non-crystalline As₂₁Ge₂₀S₂₂Sb₁₅Se₂₂ by ML-r2SCAN+D3 (remark: a learned potential made the glass) → predicted electronic gap not counting tail states 1.48 eV
InSe monolayer contacted by Tl(0001) by ML-r2SCAN+rVV10 → Wad (unrelaxed) 0.40 J/m²
a-HfSiO₄ with a crystalline NiRu metal gate, with 4.5 O/nm² at the interface by ML-r2SCAN (remark: a learned potential made the glass) → W_sep (unrelaxed) 1.14 J/m²
non-crystalline Hf₀.₆₅Si₀.₁₆Ti₀.₁Bi₀.₀₉O₁.₉₅₅ by ML-r2SCAN with HSE06's shift (remark: a learned potential made the glass; this method failed a lab check) → predicted Tauc bandgap Eg 4.29 eV
CaH₂V₂O₇ (space group C2/c), (010) surface plane, from the bulk band edges by ML-r2SCAN → IP 8.09 eV
GaN/Cd0.125Zn0.875O on In0.125Ga0.875N(0001) by ML-HSE06+SOC (remark: this method failed a lab check) → VBM of GaN relative to Cd₀.₁₂₅Zn₀.₈₇₅O -0.09 eV
lanthanum monotelluride (LaTe) (space group Fm-3m), (100) surface plane by ML-r2SCAN → E_vac − EF 2.80 eV
BeZnSn₂As₄ (space group I-4), Sn-site Al (Al_Sn) by ML-r2SCAN with HSE06 band edges (remark: further charges may be stable) → trap level Et − Ev (0/-) 0.01 eV
Rb₃Sc₂Cl₉ (space group R-3c), native Sc interstitial (Scᵢ) by ML-r2SCAN+rVV10 with HSE06 band edges (remark: further charges may be stable) → trap level Et − Ev (+/0) 4.49 eV
Ti₃Hg₂Zn₄ (space group I4/mmm), (101) surface plane by ML-r2SCAN → E_vac − EF 4.13 eV
Sc₁₁InGa₁₂N₂₄ (space group Pm), (10-1) surface plane by ML-r2SCAN → γ_surf 1.56 J/m²
Ta₅As₄/CdTe(001) interface by ML-r2SCAN with HSE06 band edges (remark: this method failed a lab check) → Schottky barrier height for electrons 0.45 eV
BaYS₂ (space group P6₃/mmc) by ML-r2SCAN+rVV10 → formation energy per atom -2.34 eV atom⁻¹
non-crystalline Si₀.₆₁Y₀.₃₉OxNy (N/(N+O) = 0.33) by ML-r2SCAN+rVV10 (remark: a learned potential made the glass) → mass per unit volume 3.82 g/cm3
Cs2PuGeAs4O11 (space group I4/mmm) by ML-r2SCAN → high-frequency dielectric constant ε∞ 3.38
Sr₆Ti₂In₂Ga₄O₁₉ (space group Cc) by ML-DD-RSH-CAM with spin-orbit coupling → predicted band-gap energy 5.83 eV